Rough figures, taken from calculations and perturbed at random

wurtzite GaN in P63mc, 1NN complex of a single Ca atom replacing Ga with Ca occupying one Ga site
functional: approximate HSE06
remark: the host may rearrange around Ca_Ga–Ca_Ga(+1)
binding energy associated with Ca_Ga(0) + Ca_Ga(+1) → Ca_Ga–Ca_Ga(+1): 0.86 eV